{"compound": "orthorhombic Ag2ErTbSe4", "space_group": "No. 35", "system": "Zr_Tb", "method": "ML-r2SCAN with HSE06 band edges", "remark": "further charges may be stable; 4f levels left out", "(+/0) thermodynamic transition level above the valence band edge [eV]": 1.21}
{"compound": "Pt2Au", "space_group": "C2/c", "system": "(001) surface", "method": "ML-RPBE", "RPBE-calculated oxygen adsorption energy ΔE_O* [eV]": 2.56}
{"compound": "triclinic BiYCaSrO6", "space_group": "No. 2", "method": "ML-hybrid DFT (HSE06)", "estimated bandgap [eV]": 3.83}
{"compound": "amorphous Si60Al26B14 oxynitride with 45% N", "method": "ML-r2SCAN+rVV10", "remark": "a learned potential made the glass", "formation energy per atom [eV/atom]": -2.04}
{"compound": "tetragonal Au2Sr4BaO8", "space_group": "No. 139", "system": "N_O", "method": "ML-r2SCAN with HSE06 band edges", "remark": "further charges may be stable", "(0/-) thermodynamic transition level above the valence band edge [eV]": 2.24}
{"compound": "tetragonal Ag4Ca4La5", "space_group": "No. 87", "method": "ML-DFT (r2SCAN)", "ħω_p [eV]": 1.93}
{"compound": "orthorhombic Mo2SiS3", "space_group": "No. 36", "system": "Mo vacancy diffusion, ion charge: 1, path: the easiest", "method": "ML-r2SCAN on a learned potential's paths", "Em [eV]": 2.30}
{"compound": "monoclinic InLa6Te5(1 0 1) surface", "space_group": "No. 12", "method": "an ML model of the study of adsorption in HSE06+D4 (starting from r2SCAN's structures)", "adsorption energy E_ads of H2O calculated using HSE06 with the D4 dispersion correction [eV]": -0.76}
{"compound": "monoclinic CaSbGe", "space_group": "No. 12", "method": "ML-DFT (r2SCAN)", "enthalpy of formation [eV/atom]": -0.60}
{"compound": "tetragonal Sn2Co2Cs", "space_group": "No. 139", "method": "ML-r2SCAN, quasi-harmonic to first order", "direction-averaged linear expansion coefficient αL(300 K) computed with the r2SCAN functional [ppm/K]": 20.7}
{"compound": "fcc Mg", "system": "isolated Ga impurity", "method": "ML-DFT (r2SCAN)", "E_sol relative to the pure solute element [eV]": -0.29}
{"compound": "Ag(111) on corundum-structured Ga2O3(0001)", "method": "ML-r2SCAN+rVV10 with HSE06 band edges", "n-type barrier height [eV]": 1.97}
{"compound": "monoclinic AlLaBaSe4", "space_group": "No. 11", "method": "ML-r2SCAN+rVV10", "hole eff. mass [m₀]": 0.60}
{"compound": "Gd2Se2S", "space_group": "I-4m2", "method": "ML-DFT (r2SCAN)", "bulk modulus [GPa]": 69}
{"compound": "NaSrTiNbO6", "space_group": "Cm", "method": "ML-hybrid DFT (HSE06)", "enthalpy of formation [eV/atom]": -2.92}
{"compound": "Pm-3m RbCaF3(100) on F-43m TiNiSn(100)", "method": "ML-r2SCAN+rVV10", "remark": "this method failed a lab check", "separation work [J/m²]": 0.90}
{"compound": "tetragonal MnGeSbO6", "space_group": "No. 102", "method": "ML-r2SCAN+U", "remark": "without LO-TO splitting", "top zone-centre optical mode [cm-1]": 796}
{"compound": "monolayer TiS3 in contact with Au(111)", "method": "ML-r2SCAN+rVV10 with HSE06 band edges", "remark": "this method failed a lab check", "n-type barrier height [eV]": 0.28}
{"compound": "V2Mn3Ga", "space_group": "P-3m1", "method": "ML-DFT (LDA)", "enthalpy of formation [eV/atom]": -0.31}
{"compound": "Al0.3125Ga0.6875As0.6875P0.3125/GaAs on Ge(110)", "method": "ML-HSE06 + spin-orbit coupling", "remark": "this method failed a lab check", "band offset VBM(Al0.3125Ga0.6875As0.6875P0.3125) − VBM(GaAs) [eV]": -0.28}
{"compound": "triclinic Ti12H13O9Rb", "space_group": "No. 2", "method": "ML-r2SCAN+rVV10", "bulk modulus [GPa]": 89}
{"compound": "tetragonal NiScC(2 0 1) surface", "space_group": "No. 131", "method": "ML-DFT (r2SCAN)", "workfunction [eV]": 3.64}
{"compound": "Sr3GeO", "space_group": "Pm-3m", "system": "Ge vacancy", "method": "ML-hybrid DFT (HSE06)", "remark": "further charges may be stable", "(+/0) thermodynamic transition level above the valence band edge [eV]": 0.32}
{"compound": "Ba2InS3ClO12", "space_group": "P-1", "method": "ML-DFT (r2SCAN)", "bulk modulus [GPa]": 42.5}
{"compound": "trigonal Mo2TlKO8(0001) surface", "space_group": "No. 164", "method": "ML-DFT (r2SCAN)", "specific surface energy [J/m²]": 0.22}
{"compound": "Zn3CdAl8(SeO3)16", "space_group": "P1", "method": "ML-hybrid DFT (HSE06)", "estimated bandgap [eV]": 5.15}
{"compound": "triclinic GaSbB2O6(1 0 -1) surface", "space_group": "No. 1", "method": "ML-DFT (r2SCAN)", "specific surface energy [J/m²]": 0.61}
{"compound": "orthorhombic TlOF", "space_group": "No. 61", "method": "ML-DFT (r2SCAN)", "electron effective mass [m₀]": 0.198}
{"compound": "cubic LiBr", "space_group": "No. 218", "method": "ML-HSE06+D3", "estimated bandgap [eV]": 6.17}
{"compound": "orthorhombic PtTaFe2", "space_group": "No. 40", "method": "ML-DFT (r2SCAN)", "ħω_p [eV]": 2.97}
{"compound": "amorphous Si40Lu33Ni27 oxide", "method": "ML-r2SCAN with HSE06's shift", "remark": "a learned potential made the glass; this method failed a lab check", "estimated Eg (Tauc) [eV]": 5.03}
{"compound": "P6/mmm NbAu2(11-20) on top of Fd-3m La2Zr2O7(110)", "method": "ML-r2SCAN+rVV10 with HSE06 band edges", "remark": "this method failed a lab check", "n-type barrier height [eV]": 1.91}